Estimates, from a fitted model

# ML-estimated elastic constant C11 [GPa]; ML-estimated thermal conductivity [W/(m K)]
Ba₃Fe₂Si₃O₁₂ 160, 3.39
TlCo₂H₅ 110, 8.7
KRb2CuCl5 28, 0.89
KCl0.69Br0.31 39, 3.47
W0.65Ta0.35 420, 76
Sr(HO)2 90, 8.1
FeI3 25, 1.11
Mg₃Ga₂Si₃O₁₂ (Ia-3d) 280, 4.08
Y₀.₇₅₂Fe₀.₁₈₈O 230, 3.20
ScTi2P4 220, 7.9
MgCd3Cl2O9 90, 1.26
LiAlF₄ 130, 7.0
Sn4O 90, 16.2
F₂ 6.3, 2.33
ZrV 130, 15.0
Ru₂HfP 400, 16.4
LuB1.4775Mn0.4925 310, 9.6
TbAl₃ 120, 37.5
YNi₄Au 220, 22.7
ZrTiV (Im-3m) 130, 13.2
RbMnH₃ 51, 3.23
Sm2Er2Fe2O9 240, 3.62
HfCo2C2 420, 28.1
Ba2H5Br3 38, 1.38